A fitted model's guesses for known or invented materials (not first-principles results)

The (011) surface of LiMnF3 [Pc] was studied in ML-DFT-r2SCAN, where its surface energy per unit area equals 0.56 J/m2. Cu4Ca3Ge4(011) surface [Immm, No. 71] was studied in ML-DFT-r2SCAN, where its surface energy per unit area equals 0.98 J/m2.